# Neural-network predictions

Task: estimate the ML-HSE06 + spin-orbit coupling result for In0.375Ga0.625As0.75P0.25/In0.0625Al0.9375As on GaAs(001) (remark: this method failed a lab check).
Answer: electron barrier from the first layer into the second 0.33 eV

Q: What does ML-HSE06 + spin-orbit coupling give for the Si1−xGex (x = 0.65625)/GaAs interface on a (001) Si0.25Ge0.75 substrate (remark: this method failed a lab check)?
A: The electron barrier from the first layer into the second is 0.07 eV.

Q: What does ML-HSE06 + spin-orbit coupling give for Al0.3125Ga0.6875Sb/In0.4375Al0.5625As on GaP0.875Sb0.125(001) (remark: this method failed a lab check)?
A: The electron barrier from the first layer into the second is 0.12 eV.

Task: estimate the ML-HSE06 + spin-orbit coupling result for Hg0.5Zn0.5S0.3125Se0.6875/AlSb on InP(110) (remark: this method failed a lab check).
Answer: electron barrier from the first layer into the second 1.07 eV